| Compound | Symmetry | Theory | Remark | Result |
|---|---|---|---|---|
| amorphous Al51Sr40Ti9 oxide | - | ML-r²SCAN with HSE06's shift | a learned potential made the glass; this method failed a lab check | estimated band gap energy by the Tauc method 4.86 eV |
| Ta<sub>2</sub>PdSe<sub>7</sub> bilayer | - | ML-r²SCAN+rVV10 | this method failed a lab check | separation work 0.339 J m-2 |
| Cu<sub>3</sub>Au(111) contact to MoS<sub>2</sub> monolayer | - | ML-r²SCAN+rVV10 | - | work per unit area to rigidly separate the interface 0.84 J m-2 |
| cubic PbTe(100)/monoclinic Ba<sub>3</sub>As<sub>14</sub>(010) heterojunction | - | ML-r²SCAN+rVV10 with HSE06 band edges | - | VBO (film − the substrate) 0.62 eV |
| Mg2ZnTcOF8 | P21 | ML-r²SCAN | - | effective mass of a hole (m*<sub>h</sub>) 28.2 m_e |
| Cu<sub>3</sub>Au(111) contact to SnS monolayer | - | ML-r²SCAN+rVV10 | - | work per unit area to rigidly separate the interface 0.95 J m-2 |
| HoRh2In | P63/mmc | ML-r²SCAN | - | E<sub>f</sub> -0.73 eV/atom |
| In0.4375Ga0.5625As0.1875P0.8125/AlAs0.5Sb0.5 on InAs(001) | - | ML-HSE06 with spin–orbit coupling | this method failed a lab check | CBO (second layer − the first layer) 0.63 eV |